Estimated by a model fitted to DFT

According to ML-r²SCAN+rVV10, PrMg2(100) deposited on gold(I) iodide (001) (remark: this method failed a lab check: work of separation) has a separation work of 1.8 J m⁻². At the ML-r²SCAN+rVV10 level, CuZn(110) bonded to ruthenium dioxide (110) (remark: this method has passed no lab check, and failed one on pairs that react) shows an ideal work of separation (W_sep) of 2.01 J m⁻². According to ML-r²SCAN+rVV10, V3B2(201) deposited on YAg(110) has a separation work of 3 J m⁻². At the ML-r²SCAN+rVV10 level, cubic zirconia(111) deposited on Bi2GeTe4(0001) shows a separation work of 0.33 J m⁻². At the ML-r²SCAN+rVV10 level, β-Co(100) deposited on cobalt sulfarsenide (010) (remark: this method failed a lab check: work of separation) shows a separation work of 2.48 J m⁻². At the ML-r²SCAN+rVV10 level, hexagonal yttrium disilicide (10-10) deposited on Ba2ZnO3(001) (remark: this method failed a lab check: work of separation) shows a separation work of 1.29 J m⁻². At the ML-r²SCAN+rVV10 level, PtCoO2(11-20) deposited on yttrium diboride (10-10) shows a separation work of 3.48 J m⁻². According to ML-r²SCAN+rVV10, Sr3SiO(010) deposited on gadolinium titanate (100) has a separation work of 1.97 J m⁻². According to ML-r²SCAN+rVV10, titanium dioxide (100) [P42/mnm] deposited on beryllium fluoride (10-10) has a separation work of 1.46 J m⁻². At the ML-r²SCAN+rVV10 level, Pm-3n W(110) on Fm-3m ZrB12(110) shows a separation work of 5.61 J m⁻². According to ML-r²SCAN+rVV10, platinum(100) deposited on barium hexafluoronickelate(IV) (11-20) (remark: this method failed a lab check: work of separation) has a separation work of 1.02 J m⁻². At the ML-r²SCAN+rVV10 level, La(001) on ZnO(10−10) (wurtzite structure) (remark: this method failed a lab check: a work of adhesion's change between two substrates) shows an ideal work of separation (W_sep) of 1.86 J m⁻². According to ML-r²SCAN+rVV10, silver indium selenide (110) deposited on CsAuCl3(112) has a separation work of 0.32 J m⁻². According to ML-r²SCAN+rVV10, vanadium monoboride (010) deposited on rhombohedral barium titanate (11-20) (remark: this method failed a lab check: work of separation) has a separation work of 1.83 J m⁻². According to ML-r²SCAN+rVV10, titanium aluminide (101) bonded to zinc oxide (11−20) (remark: this method failed a lab check: a work of adhesion's change between two substrates) has an ideal work of separation (W_sep) of 2.64 J m⁻². At the ML-r²SCAN+rVV10 level, Fm-3m NiSi2(110) on R-3m B6As(01-12) (remark: this method failed a lab check: work of separation) shows a separation work of 2.37 J m⁻². At the ML-r²SCAN+rVV10 level, titanium disilicide (111) [Fddd] deposited on LuMg(110) shows a separation work of 2.7 J m⁻². At the ML-r²SCAN+rVV10 level, magnesium hydride (100) deposited on RuGa2(111) shows a separation work of 1.23 J m⁻². At the ML-r²SCAN+rVV10 level, Pd3Te2(010) deposited on Ag3Sn(100) shows a separation work of 1.68 J m⁻². According to ML-r²SCAN+rVV10, P63/mmc Ti3Al(0001) on Cmcm InVO4(010) (remark: this method failed a lab check: work of separation) has a separation work of 3.56 J m⁻². According to ML-r²SCAN+rVV10, LiAlGe(110) deposited on copper indium diselenide (103) has a separation work of 1.2 J m⁻². According to ML-r²SCAN+rVV10, Pm-3m NbIr3(110) on R-3 CaSnO3(0001) (remark: this method failed a lab check: work of separation) has a separation work of 1.28 J m⁻². According to ML-r²SCAN+rVV10, trigonal lanthanum oxide (01-11) deposited on mercuric fluoride (111) has a separation work of 2.07 J m⁻². At the ML-r²SCAN+rVV10 level, Ir2Si(001) deposited on zirconium nitride (100) shows a separation work of 3.14 J m⁻².